Estimated by a model fitted to DFT

With ML-estimated r2SCAN+rVV10, we obtain for a film of I-42d CuGaS2(110) on Fm-3m K2S(110) an ideal work of separation (W_sep) of 0.71 J/m2.
Calculations on a film of P63/mmc Os(0001) on Pnma YCuS2(100) with ML-estimated r2SCAN+rVV10 (remark: this method failed a lab check: work of separation) yield an ideal work of separation (W_sep) of 1.97 J/m2.
With ML-estimated r2SCAN+rVV10, we obtain for a film of Pmn21 TaIrTe4(001) on Cmcm ScSi(001) an ideal work of separation (W_sep) of 0.76 J/m2.
Calculations on a film of C2/m Ni3Sn4(001) on Fm-3m GeTe(110) with ML-estimated r2SCAN+rVV10 (remark: this method failed a lab check: work of separation) yield an ideal work of separation (W_sep) of 1.18 J/m2.
With ML-estimated r2SCAN+rVV10, we obtain for a film of I41md TaP(101) on Im-3m Li(111) an ideal work of separation (W_sep) of 2.67 J/m2.
With ML-estimated r2SCAN+rVV10, we obtain for a film of I4/mmm TiAl3(001) on Fm-3m CeO2(111) (remark: this method failed a lab check: work of separation) an ideal work of separation (W_sep) of 2.2 J/m2.
Calculations on a film of P-3m1 HfTe2(0001) on Fm-3m CoSi2(111) with ML-estimated r2SCAN+rVV10 yield an ideal work of separation (W_sep) of 0.52 J/m2.
Calculations on P-421m BaS3(100) on Fm-3m KBr(100) with ML-estimated r2SCAN+rVV10 yield an ideal work of separation (W_sep) of 0.23 J/m2.